triclinic Bi₆Hg₃Al₂BeSe₁₆ (space group P-1)
functional: ML-r²SCAN+rVV10
K0: 33.8 GPa